Estimated by a model fitted to DFT

GaN, (Zn_Ga–Sr_Ga) defect complex by ML-estimated hybrid DFT (HSE06) → complex binding energy (> 0 is attractive) for Sr_Ga⁰ + Zn_Ga⁰ -> (Sr_Ga–Zn_Ga)⁰ 0.72 eV